| formula | space group | system | method | remark | result |
|---|---|---|---|---|---|
| NaPt2(PO4)3 | R-3c | - | ML-r2SCAN | - | low-frequency dielectric constant 7.6 |
| Hf₃Sc₇Cu₂As₈ | P6₃mc | - | ML-r2SCAN | - | intraband plasma frequency 2.28 eV |
| Ag₃SbTe₂S₂ | C2 | (2 0 1̄) slab, from the bulk band edges | ML-HSE06 | - | valence band maximum below the vacuum level 5.62 eV |
| interface of germanium with Zn₀.₂₅Mg₀.₇₅Se₀.₀₆₂₅Te₀.₉₃₇₅ grown on GaAs(001) | - | - | ML-HSE06+SOC | this method failed a lab check | band offset VBM(Ge) − VBM(Zn₀.₂₅Mg₀.₇₅Se₀.₀₆₂₅Te₀.₉₃₇₅) 0.78 eV |
| a-SiO₂/a-HfO₂ (Nb oxide layer, 10.9×10¹⁴ cations cm⁻²) | - | - | ML-r2SCAN | a learned potential made the glass; this method failed a lab check; the HfO2 is largely crystalline | threshold voltage shift -0.238 V |
| CsMgVO₄ | Pnma | - | ML-r2SCAN | - | high-frequency dielectric constant ε∞ (r2SCAN) 2.85 |
| Hg₂XeF₆ | Cmce | - | ML-r2SCAN | - | effective mass of electrons 0.61 m_0 |
| LaP5O14 | I4/m | - | ML-r2SCAN | - | high-frequency dielectric constant ε∞ (r2SCAN) 2.62 |
| 1L platinum disulfide contacted by iridium(111) | - | - | ML-r2SCAN+rVV10 | - | unrelaxed work of separation W_sep 1.78 J m-2 |
| elemental tin | I4₁/amd | Hf at infinite dilution | ML-r2SCAN | - | E_sol relative to the pure solute element 0.70 eV |
| amorphous Si42B31Zr27 oxide | - | - | ML-r2SCAN with HSE06's shift | a learned potential made the glass; this method failed a lab check | predicted Eg (Tauc) 5.83 eV |
| Nb₂TeSe₃I₄ | P1 | Ni interstitial (Niᵢ) | an ML model of the study of a defect (r2SCAN+rVV10, against HSE06's band edges) | further charges may be stable | E_form (mid-gap Fermi level, growth conditions favoring the defect) 1.44 eV |
| Sc₂TcSi₂ | C2/m | (2 0 1̄) slab | ML-r2SCAN | - | surface energy 1.26 J m-2 |
| AlMg₂Au | Cmcm | (0 2 1) slab | ML-r2SCAN | - | surface energy 0.94 J m-2 |
| WN₂F₅ | C2 | - | ML-r2SCAN+U+rVV10 | - | bulk modulus B0 14.1 GPa |
| thallium(0001) coating on silicon carbide (112̄0) (4H type) | - | - | ML-r2SCAN+rVV10 with HSE06 band edges | - | electron injection barrier 1.54 eV |
| 1L zirconium nitride chloride contacted by arsenic(0001) | - | - | ML-r2SCAN+rVV10 | - | unrelaxed work of separation W_sep 0.22 J m-2 |
| ScSn2 on GaN(10-10) | - | - | ML-r2SCAN | - | specific interfacial energy 0.08 J m-2 |
| nickel | P6₃/mmc | Ti at infinite dilution | ML-r2SCAN | - | E_sol relative to the pure solute element -1.48 eV |
| Tl₂ZnCrF₆ | R3̄c | - | ML-r2SCAN+U | - | effective mass of electrons 0.79 m_0 |
| Ca₃HgTe₄ | Cmmm | (1 0 0) slab | ML-r2SCAN | - | valence band maximum below the vacuum level 5.03 eV |
| MgCaVF6 | P-31c | (10-12) surface, from the bulk band edges | ML-r2SCAN+U | - | valence band maximum below the vacuum level 4.44 eV |
| La2Mn2Si2N | C2/m | - | ML-r2SCAN | - | predicted bandgap 0.00 eV |
| CaTiOF₄ | Pbcm | (0 1 0) slab, from the bulk band edges | ML-HSE06 | - | valence band maximum below the vacuum level 9.03 eV |
| amorphous 63.1SiO₂-29.9MgO-7Ta₂O₅ (mol%) | - | - | ML-r2SCAN | a learned potential made the glass | predicted E_gap (incl. tail states) 4.03 eV |
| orthorhombic antiperovskite Sr₃SiO(010)/cubic gallium arsenide (111)A junction, lattice match 2 | - | - | ML-r2SCAN+rVV10 with HSE06 band edges | - | band offset VBM(Sr₃SiO) − VBM(GaAs) 0.57 eV |
| Rb₂SrF₄ | I4/mmm | at 300 K | ML-r2SCAN+U | - | lattice thermal conductivity κl in the absence of isotopic disorder 1.34 W/(m·K) |
| RaHfN₂ | R3̄m | neutral Ra vacancy defect (VRa), Ra-rich | ML-r2SCAN | - | ΔEf 2.14 eV |
| RbH₃P₂O₆ | P1̄ | - | ML-r2SCAN | - | bulk modulus B0 21.0 GPa |
| interface between Zr₃Au and aluminum nitride (0001) | - | - | ML-r2SCAN | - | specific interfacial energy 1.56 J m-2 |
| MnCoB | Fmmm | (131) surface | an ML model of the study of adsorption in HSE06 (starting from r2SCAN's structures) | - | O adsorption energy (HSE06) -0.83 eV |
| Ca₃Nb₄O₁₂Cl₂ | C2/c | - | ML-r2SCAN | - | bulk modulus B0 86 GPa |